Formula  Theory  Remark  Result
Zr3In on SiGe(001)  ML-r²SCAN with HSE06 band edges  this method failed a lab check  Schottky barrier Φn 0.42 eV
La0.5Y0.5ScO3/KNbO3 heterojunction (substrate: GdScO3(001))  an ML model of a dielectric-dependent hybrid + SOC  this method failed a lab check  ΔEv (first layer relative to the second layer) -0.06 eV